Machine-learning estimates for possibly hypothetical materials (not simulated directly).

When CaSc₂O₄ (calcium scandate) in P321 is calculated with ML-r2SCAN, the average linear thermal expansion coefficient at 300 K is 9.6 ppm/K.
We ran ML-r2SCAN+rVV10 with HSE06 band edges on monolayer BiOI on Cd(10-10) (remark: this method failed a lab check) and found that its Schottky barrier height for electrons is -0.42 eV.
We ran ML-r2SCAN on MnAl6Ag6Pd10Ru in Cmmm and found that its estimated VBM–CBM gap is 0.00 eV.
We ran ML-HSEsol on Y2ScAlS6 in Pna21 and found that its static εr is 14.4.